Predictions of a model fitted to DFT

ML-r2SCAN+rVV10 predicts that amorphous Al0.63Hf0.33Zr0.04Ox (remark: a learned potential made the glass) has a density (d) of 5.8 g/cm^3.

ML-r2SCAN+U gives cubic CaNi2O6W (space group Fm-3m) a formation enthalpy of -2.1 eV/atom.

ML-r2SCAN+rVV10 gives the (100) monoclinic Li4O5W surface (space group C2/c) an ionization potential (IP) of 5.6 eV.

ML-DFT (r2SCAN) predicts that ScAg4 deposited on c-BN(110) has an interfacial energy γ of 3.0 J/m2.